Estimated by a model fitted to DFT

[estimated HSE06 hybrid DFT] baddeleyite-type HfO₂, pair made of nitrogen on the oxygen site and phosphorus on the oxygen site: pair binding energy for Fermi level at the host's own trapped hole's level (> 0 is attractive) = -3.4 eV
[ML-estimated HSE06 hybrid DFT] 4H-SiC (P6₃mc), pair made of interstitial carbon and manganese in an interstitial position: pair binding energy for (Cᵢ-Mnᵢ)× from Cᵢ× + Mnᵢ× (> 0 is attractive) = 2.73 eV
[ML-estimated HSE06 hybrid DFT] B1 MgO, pair made of niobium on the magnesium site and tin on the magnesium site: pair binding energy for (Nb_{Mg}-Sn_{Mg})•••• from Nb_{Mg}•• + Sn_{Mg}•• (> 0 is attractive) = -1.57 eV
[estimated HSE06 hybrid DFT] corundum (Al₂O₃), pair made of antisite oxygen on the aluminum sublattice and yttrium on the aluminum site: pair binding energy for (O_{Al}-Y_{Al})′′ from O_{Al}′′ + Y_{Al}× (> 0 is attractive) = 1.24 eV